Estimated by a model fitted to DFT

Calculations on the tetragonal Ir3Si(001)/CsCl-type TlCl(100) interface with ML-estimated r²SCAN+rVV10 (remark: this method failed a lab check: work of separation) yield a work of separation W_sep of 0.91 J/m^2. Calculations on the rock-salt PaAs(100)/hexagonal WC(11-20) interface with ML-estimated r²SCAN+rVV10 yield a work of separation W_sep of 3.28 J/m^2. Calculations on Fm-3m NiSi2(111) on R-3m RbTbSe2(0001) with ML-estimated r²SCAN+rVV10 (remark: this method failed a lab check: work of separation) yield a work of separation W_sep of 0.34 J/m^2. With ML-estimated r²SCAN+rVV10, we obtain for the rock salt-type NbN(001)–Na(110) interface (remark: this method has passed no lab check, and failed one on pairs that react) a work of separation W_sep of 0.76 J/m^2.